* P₂Pd₈Si (No. 12), (10-1) slab: an ML model of the study of adsorption in HSE06+D4 (starting from r2SCAN's structures) HSE06+D4 adsorption energy of hydrogen -0.41 eV